Note: every value here is a machine-learned estimate of the named method's result; none was calculated or measured. Some random noise has been added.

Going by ML-predicted r²SCAN+rVV10, the film-substrate work of separation (including relaxation, with the impurity remaining on the surface where it is more stable) for BaO-terminated cubic perovskite-type barium zirconate (001) coated with ruthenium (0001), with a sheet density of 6.6e14 fluorine atoms per cm² at the boundary (remark: this method failed a lab check: a work of adhesion's change between two substrates) should be 1.22 J/m2.
The ML-predicted HSE06 data give the binding energy Eb for neutral pair from neutral constituents (> 0 is attractive) for a nearest-neighbor Sc_Si–Y_Si pair in zincblende SiGe (F4̄3m, #216, long-range-ordered alloy) as 1.26 eV.
The film-substrate work of separation (including relaxation, with the impurity remaining on the surface where it is more stable) obtained with ML-predicted r²SCAN+rVV10 for cadmium (0001) in contact with rhenium diboride-type rhenium diboride (10-10) across an interface containing an amount of hydrogen equivalent to 0.92 ML (remark: this method has passed no lab check, and failed one on pairs that react) is 0.8 J/m2.
The ML-predicted HSE06 value of the binding energy E$_{b}$ (neutral defects, positive if bound) for Be on Ge's site next to interstitial B in diamond-cubic Ge (Fd-3m) is 2.03 eV.
With exchange and correlation described by ML-predicted HSE06, the attachment energy (one extra neutral interstitial joining a neutral cluster, positive if bound) for the defect in diamond cubic silicon made by adding interstitial manganese to a monovacancy with two N substituted in its first shell is 1.9 eV.
Result for the interface between indium (101) and Ta-terminated aluminium diboride-type tantalum diboride (0001) containing 12.1 hydrogen atoms per square nanometre (remark: not checked against measurements), ML-predicted r²SCAN level, impurity-modified work of separation: 0.71 J/m2.
The ML-predicted HSE06 data give the Eb for neutral defects (positive means attraction) for a complex of a Ga atom occupying an In lattice site and a Si atom occupying an In lattice site in InP (indium(III) phosphide) as 0.4 eV.
Note on Ta-terminated CuAl2-type ditantalum boride (001) coated with niobium (110), with 1.5e14 atoms/cm² of fluorine at the boundary (remark: this method has passed no lab check, and failed one on pairs that react): work of adhesion (energy per area to part the interface into relaxed surfaces, leaving the impurity where the energy is lower) with ML-predicted r²SCAN+rVV10 is 4.0 J/m2.
Q: What is the ML-predicted r²SCAN impurity-modified work of separation for a layer of yttrium (0001) on a substrate of tantalum nitride (10-11) (ε-TaN type) with sulfur at 7.2 atoms per nm² sandwiched between them (remark: not checked against measurements)? A: 2.38 J/m2.
The association energy (neutral defects, > 0 is attractive) for Cl incorporated on the O sublattice adjacent to Ag incorporated on the Si sublattice in hafnon (HfSiO$_4$), according to ML-predicted HSE06, is about 6.8 eV.
The table lists the ML-predicted HSE06 binding energy (positive if they attract) (between neutral defects) for B on Zn's site next to Sb on Zn's site in zinc-blende ZnS (F-43m) as 1.4 eV.
Turning to tungsten (110) on rock salt-type zirconium nitride (001) with 4.8e14 atoms/cm² of manganese trapped beneath the film (remark: this method has passed no lab check, and failed one on pairs that react), the ML-predicted r²SCAN+rVV10 relaxed separation energy per unit area amounts to about 3.6 J/m2.
The separation energy per unit area (after relaxation, impurity kept on the side that minimizes the energy) that ML-predicted r²SCAN assigns to thallium (0001) in contact with Al-terminated aluminium diboride-type aluminum diboride (0001) across an interface containing 11.5 atoms of carbon per square nanometre (remark: not checked against measurements) is 0.7 J/m2.
